{"compound": "TiIr on Si(111), with segregated Mg", "method": "ML-r2SCAN with HSE06 band edges", "remark": "this method failed a lab check", "electron barrier height [eV]": 0.42}
{"compound": "TaN on top of AlGaN2(0001)", "method": "ML-r2SCAN with HSE06 band edges", "remark": "this method failed a lab check", "electron barrier height [eV]": 1.38}